Output of a DFT surrogate.

Calculations on the GaAs1−xPx (x = 0.4375)/Si1−xGex (x = 0.375) heterojunction on Ge(001) with ML-HSE06 + spin-orbit coupling (remark: this method failed a lab check) yield an Ec(Si0.625Ge0.375) - Ec(GaAs0.5625P0.4375) of -0.57 eV.
With ML-r2SCAN+rVV10, we obtain for As12Ge11S31Te46 glass (remark: a learned potential made the glass) an energy of formation from the elements of -0.02 eV/atom.
Calculations on the Pa-3 SrN2O6(100)/Cmcm Ca3VN3(001) interface with ML-r2SCAN+rVV10 with HSE06 band edges yield an Ev(SrN2O6) - Ev(Ca3VN3) of -4.28 eV.
Calculations on monoclinic LaBi2 (P2_1/m, monoclinic) with ML-r2SCAN+rVV10 yield a shear modulus G of 26.8 GPa.